Surrogate-model predictions

We ran estimated r2SCAN on mobile interstitial Nb, q = +3 in 4H-SiC and found that its rate-limiting migration barrier is 2.56 eV.
We ran ML-HSE06 on the Cu_Hf-W_Hf complex in Hf0.5Zr0.5O2 in hafnia's polar orthorhombic form, with Hf and Zr in alternate (001) planes (remark: shallow levels aren't counted) and found that its transition level above valence band (+3/+2) is 0.32 eV.
We ran ML-estimated HSE06 on the nearest-neighbour configuration of a vacancy on the In sublattice and Sr occupying one Ga site in InGaZnO4 in P2/m (an ordered alloy) (remark: shallow levels aren't counted) and found that its transition level for +1/0 relative to the VBM is 0.68 eV.
When a nearest-neighbor pair of interstitial iron and substitutional selenium on the oxygen sublattice in monoclinic HfO2 in P21/c is calculated with surrogate HSE06 (remark: shallow levels aren't counted), the +1/0 level relative to the VBM is 3.57 eV.
We ran estimated HSE06 on a vacancy on the oxygen site beside substitutional indium on the hafnium sublattice in zircon-type HfSiO4 and found that its binding energy for E_F pinned at the conduction band's bottom is -0.28 eV.
We ran ML-predicted HSE06 on a nearest-neighbor pair of molybdenum replacing an aluminum atom and a carbon atom occupying an aluminum site in wurtzite AlN (remark: shallow levels aren't counted) and found that its energy of the +2/+1 transition above the valence band top is 2.88 eV.
When zirconium migration by the interstitial mechanism in LaAlO3 in R-3c (rhombohedral, charge +4) is calculated with ML-estimated r2SCAN, the energy barrier for diffusion (excluding formation) is 3.18 eV.
When diffusing Sb interstitials in the +1 charge state in Al2O3 in R-3c (corundum) is calculated with ML-HSE06, the migration barrier is 2.07 eV.
When the Mg-on-In substitution in the first coordination shell of Sc on the In sublattice in bixbyite In2O3 is calculated with ML-estimated HSE06, the binding energy of the 0 complex is 0.18 eV.
When the nearest-neighbour pair of O at an interstitial site and a single Co interstitial in β-Ga2O3 is calculated with ML-HSE06, the association energy for Co_i(+1) + O_i(0) → Co_i–O_i(+1) is 0.59 eV.
We ran estimated HSE06 on a single Se atom replacing Si and the Si monovacancy side by side in zinc-blende SiGe in F-43m (an ordered alloy) and found that its neutral-state association energy is 1.64 eV.
When the nearest-neighbour configuration of Hf substituting for Si and Ta on the Si sublattice in diamond cubic Si is calculated with ML-predicted HSE06, the binding energy (positive if they attract) (Hf_Si(0) + Ta_Si(0) → Hf_Si–Ta_Si(0)) is 0.2 eV.